{"compound": "Sc6AuIn", "space_group": "P-6m2", "method": "ML-DFT (r2SCAN)", "bulk modulus [GPa]": 71}